Machine-learning estimates, not calculations

| Formula | Space group | System | Method | Remark | Result |
|---|---|---|---|---|---|
| rutile GeO2 | - | Sn on Ge's site next to interstitial Cr | surrogate HSE06 | shallow levels aren't counted | +3/+2 ionization level above the VBM 1.3 eV |
| Hf0.5Zr0.5O2 in hafnia's polar orthorhombic form, with Hf and Zr in alternate (001) planes | - | In-on-Hf substitution as a nearest neighbour of a vacant Zr site | ML-predicted HSE06 | shallow levels aren't counted | -1/-2 level relative to the VBM 1.84 eV |
| 4H-SiC | P63mc | first-neighbour pair formed by an extra Cl atom between lattice sites and the B_C substitutional defect | ML-estimated HSE06 | shallow levels aren't counted | (0/-2) level measured from the valence band maximum 3.12 eV |
| polar orthorhombic HfO2 | - | complex of C on the O site and K at a Hf site | ML-HSE06 | shallow levels aren't counted | transition level above valence band (-1/-2) 3.71 eV |
| diamond cubic Si | Fd-3m | Pd occupying one Si site next to a single Sb atom replacing Si | ML-predicted HSE06 | shallow levels aren't counted | energy of the 0/-1 transition above the valence band top 1.01 eV |
| zinc-blende ZnS | - | H_i defect in the first coordination shell of Sn on the Zn sublattice | ML-predicted HSE06 | shallow levels aren't counted | transition level above valence band (+1/-1) 2.57 eV |
| zinc-blende GaAs | - | Nb on Ga's site next to a vacancy of As | estimated HSE06 | shallow levels aren't counted | (0/-1) level measured from the valence band maximum 0.86 eV |
| zinc-blende InP | F-43m | Te in place of one P atom beside an O atom occupying a P site | ML-estimated HSE06 | shallow levels aren't counted | transition level above valence band (+2/+1) 0.85 eV |